Rough figures, taken from calculations and perturbed at random.

For interstitial Br at the Si0.5Ge0.5/Si(111) interface (impurity sheet density 1.95×10¹⁴ cm⁻²) (remark: another sort of site lies lower; the alloy is an ordered stand-in), the ΔE for impurity transfer (bulk Si → bulk Si0.5Ge0.5) expected from approximate r²SCAN is about -0.33 eV.
The approximate r²SCAN with HSE06 band edges data give the E_F − E_v at the interface for NiSi2 on BeTe(110) (remark: this method failed a lab check: a barrier's change between two contacts on one III–V crystal; this method failed a lab check: a barrier's change between two nitrides or other such compounds on Si or Ge) as about 0.77 eV.
Checked the approximate HSE metastable (0/-1) defect level below the bottom of the conduction band for Al on Zr's site next to Sc on Zr's site in monoclinic ZrO2 (P21/c) (remark: the host may rearrange around Al_Zr–Sc_Zr(0)) and got about 4.11 eV.
When the vanadium(110)/1L α-In2Se3 (tetrahedral indium down) contact (remark: the sheet didn't stay whole; this method failed a lab check: a barrier's change between two contacts, against spectra) is treated with approximate r²SCAN+rVV10 with HSE06 band edges, the E_F − E_v at the interface is 1.11 eV.
In this work, the VBO (hole barrier) for amorphous Al0.8Y0.2O1.5 on GaAs (remark: a learned potential made the glass; this method failed its lab check) at the approximate r²SCAN with hybrid band edges level is 3.34 eV.
Our approximate r²SCAN (Ansatz, relaxing) estimate of the average segregation energy per defect for a Σ7(123) grain boundary in W with C in hole 1 is -2.03 eV.
Note on crystalline ScTiN2 on an amorphous alumina substrate, with 2 O/nm² at the interface (remark: a learned potential made the glass): unrelaxed W_ad with approximate r²SCAN is 3.28 J/m2.
Within approximate dielectric-dependent hybrid + spin-orbit coupling, the valence band offset ΔE_v (positive if lower in LaAlO3) for the lanthanum gallate–lanthanum aluminate heterointerface, (001) orientation, at the in-plane lattice constant of LaAlO3 comes to about -0.08 eV.
According to approximate dielectric-dependent hybrid + spin-orbit coupling, the valence band offset ΔE_v (positive if lower in β-Al0.75Ga1.25O3) for the β-(Al0.75Ga0.25)2O3–β-(Al0.375Ga0.625)2O3 heterointerface, (001) orientation, at the in-plane lattice constant of β-Al1.5Ga0.5O3 (remark: this method failed a lab check: barrier for holes) equals about -0.1 eV.
